Estimates, from a fitted model

ML-estimated band gap energy [eV]
Cs11S3 is 2.40
Zn0.4Ni0.6Bi2O6 is 1.47
Ag2GeSSe2 is 1.41
B2PAs is 1.96
Al0.23In0.02Ga0.75N0.9C0.1 is 3.41
Cs2Ca2IBr5 is 6.16
SnTl2HfSe4 is 0.91
RbCd(AlO2)3 is 4.75